Neural-network predictions (not calculations).

orthorhombic LiTlZn$_2$O$_4$ (Pmn2$_1$) by ML-r²SCAN -> high-frequency dielectric constant ε$_∞$ (r2SCAN) 5.0
monoclinic Hf$_3$Zr$_3$Ge$_2$Pb$_8$O$_{24}$ (Pm) by ML-r2SCANh -> clamped-ion dielectric permittivity ε(∞) 5.1
monoclinic MgTi$_2$CdN$_4$ (Pc) by ML-r²SCAN -> clamped-ion dielectric permittivity ε(∞) 6.8
Ti2ON2 (P1) by ML-r²SCAN -> high-frequency dielectric constant ε$_∞$ (r2SCAN) 10
hexagonal KCoI$_3$ (P6$_3$/mmc) by ML-r2SCAN+U+rVV10 and HSE06 -> clamped-ion dielectric permittivity ε(∞) 4.0
monoclinic Ba$_{10}$Sr$_3$Ta$_4$O$_{23}$ (C2/c) by ML-HSE06 -> clamped-ion dielectric permittivity ε(∞) 3.7
trigonal Cs$_2$LiScBr$_6$ (P$\bar{3}$m1) by ML-HSE06 -> clamped-ion dielectric permittivity ε(∞) 3.1
rhombohedral LiNiP$_3$O$_9$ (R3) by ML-r2SCAN+U and HSE06 -> clamped-ion dielectric permittivity ε(∞) 2.6
SrTeO4 (Pbcn) by ML-r²SCAN -> high-frequency dielectric constant ε$_∞$ (r2SCAN) 3.1
orthorhombic RbAuSe (Cmcm) by ML-r²SCAN -> high-frequency dielectric constant ε$_∞$ (r2SCAN) 4.5
trigonal Sn$_{11}$GeSe$_{24}$ (P$\bar{3}$m1) by ML-HSE06 -> clamped-ion dielectric permittivity ε(∞) 9
CaMo2O7 (C2/c) by ML-r²SCAN -> high-frequency dielectric constant ε$_∞$ (r2SCAN) 3.0